Approximate values: calculated results with some random noise added.

The approximate PBE0 value of the transition level above valence band (-2/-4) for Ge_Si-Ge_Si in β-Si3N4 (P63/m, #176) (remark: Ge_Si–Ge_Si(-4) has rearranged away from the named sites; Ge_Si–Ge_Si(-4) may not be converged; some electrons of Ge_Si–Ge_Si(-4) may be the host's own) is 5.95 eV.
The approximate r²SCAN+rVV10 with HSE06 band edges value of the electron barrier for Ag(111)/BaO-terminated BaZrO3(001) is 2.33 eV.
Question: For v_Ga-Fe_Ga in α-GaN, what is the transition level above valence band (-1/-2) in approximate r2SCAN? Answer: about 1.4 eV.
Applied to interstitial C (C_i) diffusion in HfSiO4 (I41/amd, #141, zircon-type, q = +4), approximate HSE06 gives the migration barrier (along [0 0 1]) as about 1.8 eV.
The short answer is that the approximate r²SCAN+rVV10 with HSE06 band edges valence offset (film less substrate) for a half-Heusler YPtSb(110)/cubic SiGe(110) stack is -0.05 eV.
Note on Sn_Ga-Al_Zn in InGaZnO4 (P2/m, #10, ordered arrangement of the alloy atoms): binding energy (positive if they attract) (between neutral defects) with approximate HSE06 is -0.9 eV.
In approximate r²SCAN+rVV10 with HSE06 band edges, the valence offset (film less substrate) associated with P4/nmm LaCuOSe(102) on P-62m SrAs(10-10) is about -0.74 eV.
Result for Be on C's site next to P on C's site in C (Fd-3m), approximate HSE06 level, binding energy (positive if they attract) (Be_C(0) + P_C(+1) → Be_C–P_C(+1)): about 1.7 eV.
Applied to Cl (interstitial) at the boundary between the Si0.75Ge0.25 layer and the underlying Si(001) (1.69×10¹⁴/cm²) (remark: the alloy is an ordered stand-in), approximate r2SCAN gives the segregation energy (from the interior of Si0.75Ge0.25) as about -0.02 eV.
The top of the highest hop in which the guest moves that approximate HSE06 assigns to C-vacancy-assisted migration of C-site O in SiC (F-43m, #216, 3C, q = +2) is about 2.3 eV.
For H_i-Zr_Hf in o-HfO2 (Pca21, #29), the metastable transition level above valence band (+1/0) at the approximate r2SCAN level of theory is about 5.18 eV.
In this work, the unrelaxed work of separation for crystalline HfWN2 on a-HfO2 (remark: a learned potential made the glass) at the approximate r2SCAN level is about 1.6 J/m².
System: Ga for Si in plane 2 (site 2, with 1 Ti and 4 Si as neighbours) at a contact of amorphous Ti0.50Si0.50 on Si, sample 7; functional: approximate HSE06 with spin–orbit coupling; segregation energy from the bulk: -1.01 eV.
Entry for substitutional Mg on Ge or Si sites at the Si0.75Ge0.25/Si(001) interface (0.84×10¹⁴/cm²) (remark: the alloy is an ordered stand-in): approximate r2SCAN segregation energy (from the interior of Si) = -0.21 eV.
Note that the approximate r²SCAN+rVV10 with HSE06 band edges hole barrier for Pnma Ni3B(001) on P21/m V2O5(001) (remark: this method failed a lab check: a barrier's change between two metals on one substrate) is about 2.80 eV.
For the conduction offset (film less substrate) of a cubic Ge(110)/rhombohedral BaTiO3(11-20) stack, approximate r²SCAN+rVV10 with HSE06 band edges yields 0.97 eV.
